Estimates, from a fitted model

For each compound: ML-estimated total thermal conductivity [W/(m K)]; ML-estimated mean atomic volume [Å³ per atom]
Li2EuScF8 is 3.10, 11.86
CrSnTe3 is 1.20, 28.8
VSbS is 3.18, 18.51
Hg0.89Be0.11O (F-43m) is 1.51, 15.46
MgSi0.03Ge0.97N2Yb0.02O0.03 is 16.9, 11.78
ZnYbSeO is 2.48, 17.68
Cs3Sb2F6Cl3 is 0.53, 25.8
ZnFe2Se4 is 3.58, 21.3
SrSnAg2Se4 is 0.494, 26.5
K3Te2Se4 is 0.70, 33.6
HfSSe (P-3m1) is 6.0, 23.6
K2AlAgSb2 is 1.07, 31.4
Cu3NbS3.9O0.1 is 3.62, 20.3
Na2TiO3 is 2.85, 13.04
SmMoBrO4 is 2.52, 17.81
B2Se0.67S2.33 is 7.7, 21.1
Sr2Cr4Pt4Se9S3 is 1.66, 20.6
La3Y5O12 is 3.78, 15.74
K2Zn2O3 is 2.77, 15.73
Fe3Si2Se2 (R-3m) is 3.98, 15.04
Hf6FeAl2 is 11.8, 19.66
LiBiTe2 is 0.70, 28.9
Er2Yb2Lu2Ge6O21 (C2/m) is 3.82, 13.17
magnesium germanium arsenide (MgGeAs2) is 8.4, 24.3
NaTl3Te2 is 0.445, 31.7
Na10GaSb3S11 is 0.89, 23.6
molybdenum dinitride (MoN2) is 56, 9.72
CrAs0.08P0.92 is 6.2, 12.92
EuAg2GeSe4 is 0.56, 25.2
selenium monoxide (SeO) is 3.74, 18.76
TbNi3Sb6Br3Cl36 is 0.85, 28.3
IYb is 1.23, 36.0